Learned estimates of DFT results.

With ML-r²SCAN, we obtain for Hf2ZrCo6Si6 (Pnnm) a direction-averaged coefficient of linear thermal expansion (CLTE) at 300 K of 8 10⁻⁶/K.

With ML-r²SCAN, we obtain for ordered AgAlTe1.5S0.5 (C2) a direction-averaged coefficient of linear thermal expansion (CLTE) at 300 K of 7 10⁻⁶/K.

Calculations on C13H15ClN2O6 (P21) with ML-r2SCAN+rVV10, quasi-harmonic to first order yield a mean linear thermal expansion coefficient at 300 K from r2SCAN of 22 10⁻⁶/K.

With ML-r²SCAN, we obtain for CaLa2O4 (P-3m1) a direction-averaged coefficient of linear thermal expansion (CLTE) at 300 K of 12 10⁻⁶/K.

Calculations on Ti23B9C6 (P4/mmm) with ML-r²SCAN yield a direction-averaged coefficient of linear thermal expansion (CLTE) at 300 K of 6 10⁻⁶/K.

Calculations on LaAsSiO6 (P6322) with ML-r2SCAN, quasi-harmonic to first order yield a mean linear thermal expansion coefficient at 300 K from r2SCAN of 4 10⁻⁶/K.

Calculations on LiIr2B (P4/mmm) with ML-r2SCAN, quasi-harmonic to first order yield a mean linear thermal expansion coefficient at 300 K from r2SCAN of 10 10⁻⁶/K.

With ML-r2SCAN, quasi-harmonic to first order, we obtain for Pt5CuIn4 (R-3) a mean linear thermal expansion coefficient at 300 K from r2SCAN of 12 10⁻⁶/K.

Calculations on Nd2O3 (Ia-3) with ML-r2SCAN, quasi-harmonic to first order yield a mean linear thermal expansion coefficient at 300 K from r2SCAN of 7 10⁻⁶/K.

With ML-r2SCAN, quasi-harmonic to first order, we obtain for Ni6GeSb (P4/mmm) a mean linear thermal expansion coefficient at 300 K from r2SCAN of 13 10⁻⁶/K.

With ML-r2SCAN, quasi-harmonic to first order, we obtain for Hf2InN (P63/mmc) a mean linear thermal expansion coefficient at 300 K from r2SCAN of 8 10⁻⁶/K.

With ML-r²SCAN, we obtain for SrSbO3 (P21/c) a direction-averaged coefficient of linear thermal expansion (CLTE) at 300 K of 11 10⁻⁶/K.

Calculations on GaNbO4 (C2/m) with ML-r2SCAN, quasi-harmonic to first order yield a mean linear thermal expansion coefficient at 300 K from r2SCAN of 4 10⁻⁶/K.

With ML-r²SCAN, we obtain for ZrTa2N2 (R-3m) a direction-averaged coefficient of linear thermal expansion (CLTE) at 300 K of 6 10⁻⁶/K.

With ML-r2SCAN, quasi-harmonic to first order, we obtain for Mn2Fe3Al4 (I4/mmm) a mean linear thermal expansion coefficient at 300 K from r2SCAN of 12 10⁻⁶/K.

With ML-r²SCAN, we obtain for RbCaScS3 (P1) a direction-averaged coefficient of linear thermal expansion (CLTE) at 300 K of 16 10⁻⁶/K.